Please note that all values here are machine-learned estimates of the indicated method's results, not actual calculations or measurements. Some random noise has been added.

At the estimated r²SCAN level, the dopant segregation energy for the Mg_Si substitutional defect at the boundary between Si (110) and a film of Y (remark: an idealized interface) is -1.78 eV.
Going by estimated r²SCAN, the dopant segregation energy for the Na_i defect where ScGa2 meets Si (100) (remark: an idealized interface) should be -0.32 eV.
Evaluating the stepwise interstitial binding energy for a single Cl interstitial attached to a single Bi2V defect in diamond cubic Si (Fd-3m) (remark: all defects neutral) with estimated HSE06 gives about 3.04 eV.
The estimated r²SCAN data give the segregation energy (dopant energy at the best interface site minus that inside the semiconductor) for a substitutional Ge atom at the interface of Mo3Ge on Si (100) (remark: an idealized interface) as about -0.3 eV.
Density functional theory with estimated HSE06 puts the association energy for neutral pair from neutral constituents (positive if bound) for a nearest-neighbor Cr_Si–O_i pair in diamond cubic Si (Fd-3m) at about 0.91 eV.
Property: film-substrate work of separation (including relaxation, with the impurity remaining on the surface where it is more stable); system: Ta2C (01-12) coated with Bi (0001), with a sheet density of 5.9e14 H atoms per cm² at the boundary (remark: this method has passed no lab check, and failed one on pairs that react); estimated r²SCAN+rVV10 value: 0.9 J/m².
The short answer is that the estimated r²SCAN+rVV10 separation energy per unit area (after relaxation, impurity kept on the side that minimizes the energy) for a layer of Sn (100) on a substrate of ReB2 (11-20) with N impurities at 1.3e15 cm⁻² sandwiched between them (remark: this method has passed no lab check, and failed one on pairs that react) is 1.18 J/m².
Turning to the TiN (001)/La-terminated La2SiO5 (010) junction incorporating 4.0 atoms/nm² of F (remark: this method failed a lab check: a work of adhesion's change between two substrates), the estimated r²SCAN+rVV10 separation energy per unit area (after relaxation, impurity kept on the side that minimizes the energy) amounts to 1.6 J/m².
As for TaC (001) coated with Au (001), with 6.3 atoms of Cl per square nanometre at the boundary (remark: this method has passed no lab check, and failed one on pairs that react), the interfacial work of separation (both surfaces relaxed, impurity retained by the one that binds it more strongly) with estimated r²SCAN+rVV10 comes out at 0.68 J/m².
Within estimated HSE06, the E_bind (energy released on pairing) for neutral pair from neutral constituents for zirconium in an interstitial position complexed with a selenium-for-silicon substitution (Zr_i–Se_Si) in zinc-blende Si0.5Ge0.5 (an ordered alloy) comes to 1.4 eV.
The entry for As on P's site next to interstitial N in zinc-blende InP (F-43m) records the estimated HSE06 binding energy (positive if they attract) (between neutral defects) as 0.69 eV.
Our estimated HSE06 estimate of the binding energy E$_b$ for neutral pair from neutral constituents (energy released on pairing) for B on Si's site next to Ta on Si's site in diamond cubic Si (Fd-3m) is 1.8 eV.
